Rough figures, taken from calculations and perturbed at random

With approximate HSE06, we obtain for substitutional zinc on the gallium sublattice beside fluorine on the nitrogen site in wurtzite GaN (P63mc) an energy of the +1/-1 transition above the valence band top of 2.85 eV.

Calculations on the C_O-V_O pair in α-quartz SiO2 with approximate HSE06 (remark: C_O–v_O(-2) has rearranged away from the named sites) yield a binding energy (positive if they attract) (C_O(-2) + v_O(0) → C_O–v_O(-2)) of 1.69 eV.

Calculations on diffusing Ag interstitials in charge state +1 in HfZrO4 (Pc) (ordered ferroelectric) with approximate r2SCAN yield a migration enthalpy (along [1 0 0]) of 1.31 eV.

With approximate HSE06, we obtain for a complex of Al on the Zn site and a Mg_Zn substitution in InGaZnO4 (P2/m) (an ordered alloy) a Fermi-level-dependent binding energy at mid-gap of 0.22 eV.

Calculations on a nearest-neighbor pair of a Zr_In substitution and N in place of one O atom in bixbyite In2O3 with approximate HSE06 (remark: N_O–Zr_In(+5) may not be converged; N_O–Zr_In(+3) has rearranged away from the named sites) yield a thermodynamic +5/+3 level above the valence band of 0.96 eV.

With approximate HSE06, we obtain for the 1NN complex of a vacant N site with Al on the Si sublattice in beta-Si3N4 a 0/-1 thermodynamic level (from VBM) of 3.77 eV.

With approximate HSE06, we obtain for Zr replacing a Hf atom paired with a H interstitial in monoclinic HfO2 (P21/c) a neutral binding energy of 0 eV.

Calculations on the 0 state of interstitially diffusing Si in La2O3 (P-3m1) (hexagonal) with approximate r2SCAN yield a migration barrier (within the (0 0 1) plane) of 1.37 eV.

Calculations on Ru interstitial [+2] in rutile TiO2 with approximate HSE06 (remark: The test that the top is a first-order saddle didn't settle) yield a migration barrier (along [0 0 1]) of 3.02 eV.

With approximate r2SCAN, we obtain for interstitial Cr diffusion in Y3Al5O12 (Ia-3d) (garnet, charge +3, unpaired electrons: 3) a migration enthalpy (in all three dimensions) of 1.91 eV.

With approximate r2SCAN, we obtain for the +1 state of Cl_O + V_O complex in θ-Al2O3 (remark: At the highest saddle the closed shell isn't the lowest electronic state) a hopping barrier for long-range diffusion (along [0 1 0]) of 4.8 eV.

With approximate HSE06, we obtain for a nearest-neighbor pair of a C_O substitution and C replacing an O atom in monoclinic ZrO2 (remark: a level of C_O–C_O may be missing) a binding energy evaluated at mid-gap of 4.7 eV.

With approximate r2SCAN, we obtain for Mg in interstitial configuration with charge +2 in ZnTe (F-43m) (zinc-blende) a migration barrier (in all three dimensions) of 0.42 eV.

With approximate HSE06, we obtain for a complex of substitutional Sc on the Si site and one Ti atom in place of a host Si atom at nearest-neighbour separation in 4H-SiC (remark: at or just beyond a band edge in HSE06) a transition level for +1/0 relative to the VBM of -0.76 eV.

With approximate r2SCAN, we obtain for C_int with charge +4 in SnO2 (P42/mnm) (rutile) a hopping barrier for long-range diffusion (along [0 0 1]) of 1.34 eV.

With approximate HSE06, we obtain for a nearest-neighbor pair of a Zn_In substitution and cadmium replacing an indium atom in zinc-blende InP (remark: the host may rearrange around Cd_In–Zn_In(0)) a binding energy for all-neutral constituents of 0.47 eV.